Surrogate-model predictions

surrogate hybrid DFT (HSE06) predicts that Ca on Hf's site next to Se on O's site in monoclinic HfO2 in P21/c (remark: shallow levels aren't counted) has a charge-state transition level (0/2-) referenced to the VBM of 2.5 eV.
ML-hybrid DFT (HSE06) gives the vacancy-sodium pair (VGa–NaGa) in wurtzite gallium nitride (remark: shallow levels aren't counted) a charge-state transition level (2-/4-) referenced to the VBM of 2.53 eV.
ML-estimated hybrid DFT (HSE06) predicts that the lithium-lithium pair (Li_i–Li_i) in alpha-quartz silica in No. 154 (remark: shallow levels aren't counted) has a charge-state transition level (2+/0) referenced to the VBM of 4.97 eV.
ML-predicted hybrid DFT (HSE06) predicts that Mg on Si's site next to O on Si's site in 4H-SiC in P63mc (remark: shallow levels aren't counted) has a charge-state transition level (2+/1+) referenced to the VBM of 0.08 eV.